Machine-learning estimates, not calculations

CsCl-type HoRh(110)/delafossite PtCoO₂(0001) junction; ML-r²SCAN+rVV10; work of separation: 5.25 J/m^2
Pm-3m MgPd(100) on Pnnm InS(100); ML-r²SCAN+rVV10 (remark: this method failed a lab check: work of separation); work of separation: 1.39 J/m^2
cubic SrZrO₃(110)/orthorhombic perovskite BaPbO₃(100) junction; ML-r²SCAN+rVV10; work of separation: 2.95 J/m^2
cubic LaH₂(111)/tetragonal Th₂N₂Te(101) junction; ML-r²SCAN+rVV10 (remark: this method failed a lab check: work of separation); work of separation: 0.85 J/m^2